formula	symmetry	system	method	enthalpy of solution from the pure element [eV]
Si	No. 141	Y in dilute solid solution	ML-r²SCAN	0.4
Cu	No. 225	Ta in dilute solid solution	ML-r²SCAN	1.4